Rough figures, taken from calculations and perturbed at random

HfO2 (Pca21), Ti on the Hf sublattice and a vacancy left by a missing O atom on neighbouring sites by approximate HSE06 → +1/-1 level, VBM-referenced 4.34 eV